Properties predicted by machine learning (not calculations):

rhombohedral Bi4Se3 (0001)/rhombohedral TlBiTe2 (10-14) interface by ML-r²SCAN+rVV10 (remark: this method failed a lab check) -> work of separation 0.40 J/m²
orthorhombic Ir4Si3Sb (Cmc21, no. 36) by ML-r2SCAN -> shear modulus 87 GPa
β-Co (111)/trirutile MgSb2O6 (101) contact by ML-r²SCAN+rVV10 with HSE06 band edges (remark: this method failed a lab check) -> electron barrier 0.24 eV
tetragonal Mg4Zr5Al3Fe18 (P4/mmm, no. 123), (100) surface plane by ML-r²SCAN+rVV10 -> surface energy 2.06 J/m²